* Rb₂TiWN₄ (#36): ML-r2SCAN shifted to the HSE06 gap direct-transition absorption onset at α = 1 × 10⁴ cm⁻¹ 2.7 eV
* Ba₂AlIn₂GaAg₄ (#229): ML-r²SCAN reflectivity at 633 nm 65 %
* Li₃AuSe₂ (#167): ML-r2SCAN + spin-orbit coupling energy separation of the spin-split valence bands 0.0 meV
* Sr2Nb4Cu6BRh2 (Pbam): ML-r²SCAN ρλ figure of merit along the worst transport axis 51 ×10⁻¹⁶ Ω m²